Surrogate-model predictions

ML-predicted HSE predicts that Y on Hf's site next to interstitial Li in monoclinic HfO2 in P21/c (remark: shallow levels aren't counted) has a (1−/2−) CTL above the VBM of 5.6 eV.